Surrogate-model predictions

Calculations on the Si–vacancy pair moving on the Zn sublattice in ZnTe (q = -2) with ML-estimated r2SCAN meta-GGA yield a migration barrier of 1.54 eV.
With ML-estimated HSE06 hybrid DFT, we obtain for a C antisite on the Si site adjacent to a Ge-for-C substitution (C_{Si}–Ge_{C}) in 4H-SiC a binding energy (positive if they attract) (between neutral defects) of 1.46 eV.
Calculations on a Li-for-Si substitution adjacent to a S-for-O substitution (Li_{Si}–S_{O}) in low quartz (SiO2) with estimated HSE06 hybrid DFT yield a binding energy (positive if they attract) (Li_Si(+1) + S_O(+1) → Li_Si–S_O(+2)) of 7.17 eV.
With ML-predicted HSE06 hybrid DFT, we obtain for Sr on W's site next to Te on S's site in 2H-WS2 (P63/mmc) a binding energy (positive if they attract) (Sr_W(-2) + Te_S(0) → Sr_W–Te_S(-2)) of 0.01 eV.